Properties predicted by machine learning for possibly hypothetical materials (not calculations).

Within ML-r2SCAN, monoclinic magnesium thallium tin fluoride (Mg₃Tl₃SnF₁₃) (space group Cm) is found to have a hole mass of 3.9 m_e.

orthorhombic C₁₀H₈BrN (space group Pca2₁) was studied in ML-r²SCAN+rVV10, where its hole mass equals 6.5 m_e.

Within ML-r²SCAN+U, Na4HfO4 (space group P-1) is found to have a hole mass of 13.0 m_e.

Within ML-r²SCAN+U, orthorhombic PbVO(P₂O₇) (space group P2₁2₁2₁) is found to have a hole mass of 11.7 m_e.